Estimates, from a fitted model

For each compound: ML-estimated static dielectric constant; ML-estimated Debye temperature Θ_D [kelvin]; ML-estimated bandgap [eV]; ML-estimated T_m [K]; ML-estimated bulk modulus [GPa]
Dy₃Ga₃Hg₂O₁₁: 13.0, 346, 3.5, 1599, 148
Rb₂MgSi₅O₁₂ (Ia3̄d, No. 230): 6.4, 514, 7.1, 1449, 73
Mg₀.₉₇Cu₀.₀₃O (Fm3̄m, No. 225): 9.7, 895, 4.5, 2724, 160
Sr2YbMo0.05Nb0.95Ce0.018O6.04: 30.2, 432, 3.6, 2481, 140
Li₃Ta₀.₀₅B₀.₀₅₉Sb₀.₉₅O₄.₀₈₉: 11.1, 545, 4.7, 1510, 89
ZnSr₂Hf₂O₇: 21.9, 425, 5.3, 2200, 147
Ca2MgGe2O7: 12.8, 375, 5.5, 1631, 90
HoMnS0.15O2.85: 18.5, 421, 3.1, 1824, 151
Sr₄LaGa₃O₁₀: 14.1, 400, 4.8, 1895, 99
NaCrSeO₄: 7.9, 423, 3.0, 1262, 59
Ba2GaTaO6: 22.9, 440, 4.3, 2162, 164
Yb2Ca3SeS5 (P4/mmm): 13.6, 289, 2.5, 1927, 61
AlCl₆Br₃: 3.93, 133, 2.6, 264, 7.5
Sr₁.₉₂Ce₀.₀₄Nd₀.₀₄MgSi₁.₄Ge₀.₆O₇: 8.6, 489, 6.2, 1879, 103
TaHgNO₂: 48.1, 288, 2.4, 1520, 145
WMoS₈AsCl: 11.3, 201, 1.8, 803, 21.4
AgTaZnO₄ (P4₃22, No. 95): 15.8, 308, 3.1, 1380, 129
La2ScIO4: 17.0, 298, 4.4, 2135, 70
Y₄AlGeNO₈: 11.9, 504, 4.7, 2195, 146
Hf₂Ti₃CuO₁₁: 27.0, 474, 2.4, 1956, 167
Na₄YbTa₃O₁₁: 25.5, 434, 4.0, 1814, 118
CoF: 7.8, 371, 3.5, 1413, 105
SrHf(GeO₃)₃ (P6̄c2, No. 188): 9.3, 406, 5.2, 1824, 105
RbAlMo₂O₈: 6.4, 310, 4.1, 1252, 29.5
Ba₅LaNbSnO₇: 22.6, 257, 1.8, 1809, 73
CaCu₂O₂: 13.3, 323, 3.3, 1578, 92
KTa₁.₁₂Nb₀.₀₀₁O₂.₈₇₉: 205, 483, 2.8, 2266, 197
Ba₅Tm₈Ni₄O₂₁ (I4/m, No. 87): 19.7, 356, 2.4, 2226, 133
Li4CrTe3O14: 10.5, 452, 2.8, 980, 65
MgNi₂O₄ (I4₁/amd, No. 141): 11.7, 501, 1.1, 1754, 172
BaHfSe3: 48.9, 213, 1.4, 1809, 62
EuHoP4O13: 7.2, 411, 3.7, 1407, 74